# Machine-learning estimates for materials that may not exist (not simulated directly)

CuAu(101) on Al2SiO5(001) (andalusite structure) by ML-r²SCAN+rVV10 -> interfacial separation 2.0 Å
PbO(001)/Ag(001) interface by ML-r²SCAN+rVV10 -> interfacial separation 2.8 Å
WO3(001)/Sn(100) interface by ML-r²SCAN+rVV10 -> interfacial separation 2.0 Å
Sc(0001) on Ti-ended Ti2SC(0001) (211 MAX structure) by ML-r²SCAN+rVV10 -> interfacial separation 2.6 Å
Mo5Si3(101)/Sb(0001) interface by ML-r²SCAN+rVV10 -> interfacial separation 1.8 Å
brookite-structured TiO2(001)/Cu3Au(111) interface by ML-r²SCAN+rVV10 -> interfacial separation 2.0 Å
YAlO3(001)/Rh(001) interface by ML-r²SCAN+rVV10 -> interfacial separation 1.8 Å
BiOCl(001)/Cu(001) interface by ML-r²SCAN+rVV10 -> interfacial separation 2.5 Å
Ir(001) on Ta-ended Ta2AlC(0001) (211 MAX structure) by ML-r²SCAN+rVV10 -> interfacial separation 2.1 Å
YPO4(100)/Sc(0001) interface by ML-r²SCAN+rVV10 -> interfacial separation 1.8 Å
LaB6(111)/Ru(0001) interface by ML-r²SCAN+rVV10 -> interfacial separation 1.7 Å
layered boron nitride-structured BN(0001)/Cd(0001) interface by ML-r²SCAN+rVV10 -> interfacial separation 3.6 Å
Nb2O5(111)/Li(110) interface by ML-r²SCAN+rVV10 -> interfacial separation 0.9 Å
Re(0001) on HfO2(001) (tetragonal zirconia structure) by ML-r²SCAN+rVV10 -> interfacial separation 1.7 Å
Cd(0001) on Mo-ended MoB2(0001) (rhombohedral MoB2 structure) by ML-r²SCAN+rVV10 -> interfacial separation 2.4 Å
WO3(010)/Ir(001) interface by ML-r²SCAN+rVV10 -> interfacial separation 1.7 Å
Pd(111) on C-ended Ti3AlC(111) (antiperovskite structure) by ML-r²SCAN+rVV10 -> interfacial separation 1.4 Å
B-terminated Mo2B(001)/Tl(0001) interface by ML-r²SCAN+rVV10 -> interfacial separation 2.1 Å
InTaO4(−111)/Ca(111) interface by ML-r²SCAN+rVV10 -> interfacial separation 1.0 Å
Ir(001) on HfSi2(101) (C49 structure) by ML-r²SCAN+rVV10 -> interfacial separation 1.5 Å
Ce(001) on VB(101) (CrB structure) by ML-r²SCAN+rVV10 -> interfacial separation 1.9 Å
Zn(0001) on Pt2Si(100) (ThH2 structure) by ML-r²SCAN+rVV10 -> interfacial separation 2.1 Å
Sr-terminated SrVO3(001)/TiN(001) interface by ML-r²SCAN+rVV10 -> interfacial separation 2.5 Å
Si-terminated V3Si(111)/RuAl(110) interface by ML-r²SCAN+rVV10 -> interfacial separation 1.7 Å
Tl(0001) on NbO(110) (niobium monoxide structure) by ML-r²SCAN+rVV10 -> interfacial separation 2.1 Å
TiO2-terminated SrTiO3(001)/Al(001) interface by ML-r²SCAN+rVV10 -> interfacial separation 1.8 Å
NaCl(001)/Ti(0001) interface by ML-r²SCAN+rVV10 -> interfacial separation 2.4 Å
HfC(001)/Al(001) interface by ML-r²SCAN+rVV10 -> interfacial separation 2.2 Å
Ti-terminated Ti2AlN(0001)/Sb(0001) interface by ML-r²SCAN+rVV10 -> interfacial separation 2.3 Å
BaO-terminated BaSnO3(001)/Cd(0001) interface by ML-r²SCAN+rVV10 -> interfacial separation 3.0 Å
Mo(110) on HfGeO4(112) (scheelite structure) by ML-r²SCAN+rVV10 -> interfacial separation 1.5 Å
PdCoO2(01−11)/TiN(001) interface by ML-r²SCAN+rVV10 -> interfacial separation 1.8 Å